| Crystal | Symmetry | Method | Estimated bandgap energy [eV] |
|---|---|---|---|
| Sr₁₀MgRu₄O₂₀ | No. 87 | ML-HSE06 | 0.13 |
| NaGeLa₃O₇ | No. 33 | ML-HSE06 | 5.55 |